Neural-network predictions for possibly hypothetical materials

We ran ML-r2SCAN with HSE06 band edges on the interface between PdGa and InAlP2(001) (remark: this method failed a lab check) and found that its Schottky barrier Φn is 1.2 eV.

We ran ML-DD-RSH-CAM on interstitial Li in RuPSe [P21/c] (remark: further charges may be stable) and found that its E(0/+) - E_VBM is 0.8 eV.

When interstitial H in Y3Cu3Sb4 [I-43d] is calculated with ML-DD-RSH-CAM (remark: further charges may be stable), the E(0/+) - E_VBM is 0.5 eV.

We ran ML-r2SCAN+rVV10 with HSE06 band edges on Mo(110) on V2O5(001) (shcherbinaite structure) and found that its Schottky barrier Φn is 0.4 eV.

We ran ML-HSE06 with spin–orbit coupling on In0.75Al0.25P/Al0.0625Ga0.9375As on GaAs(110) (remark: this method failed a lab check) and found that its conduction band step from the first layer to the second layer is -0.1 eV.

We ran ML-r2SCAN meta-GGA on a-ZrO2 covered by largely disordered TiZr, with 2 interfacial O atoms per nm² (remark: a learned potential made the glass; this method failed a lab check) and found that its effective work function (EWF) is 3.5 eV.

We ran ML-r2SCAN with HSE06 band edges on the interface between NbIr3 and Ge(110) (remark: this method failed a lab check) and found that its Schottky barrier Φn is 0.5 eV.

When amorphous Te68Na32 oxide is calculated with ML-r2SCAN meta-GGA (remark: a learned potential made the glass), the static dielectric constant is 17.